ML-r2SCAN gives monoclinic Cu12Ba2P7 (P2/m, monoclinic) a predicted band gap of 0.00 eV.
ML-r2SCAN predicts that rhombohedral MoUNp2O9 (R3m, rhombohedral) (remark: without LO-TO splitting) has a highest zone-center phonon frequency of 745 cm⁻¹.
ML-r²SCAN+rVV10 gives orthorhombic TaB32W7 (Pmc21, orthorhombic) a formation energy of -0.22 eV per atom.
ML-r²SCAN+rVV10 gives amorphous Si67B25P8 oxide (remark: a learned potential made the glass) a formation energy of -2.81 eV/atom.
ML-r2SCAN predicts that Sr3Mg2Sn4 (C2/m) has a predicted band gap of 0.00 eV.
ML-r²SCAN with HSE06 band edges gives ErAu2 on top of Ge(110) (remark: this method failed a lab check; 4f levels left out) an electron barrier of 0.50 eV.
an ML model of a dielectric-dependent hybrid + SOC gives the SrxCa1−xTiO3 (x = 0.5)/CaSnO3 heterojunction, (001) orientation, at the in-plane lattice constant of K0.5Ag0.5NbO3 (remark: this method failed a lab check) a hole barrier from the first layer into the second of 1.04 eV.
ML-r2SCAN predicts that triclinic KGeTaO5 (P-1, triclinic) has a predicted band gap of 4.14 eV.
ML-r2SCAN gives a CoOs electrode on a-Al2O3 (remark: a learned potential made the glass) a unrelaxed work of separation of 1.73 J/m².
ML-r2SCAN gives orthorhombic MnZrGe (Pnma, orthorhombic) a plasma frequency of 1.40 eV.
ML-r²SCAN+rVV10 with HSE06 band edges predicts that v_La in monoclinic lanthanum diarsenide (P21/c, monoclinic) (growth conditions most conducive to defect formation) (remark: further charges may be stable) has a formation energy with Fermi level in mid gap of 2.40 eV.
ML-r2SCAN gives amorphous S64La32Sc4 oxide (remark: a learned potential made the glass) a formation energy of -2.68 eV/atom.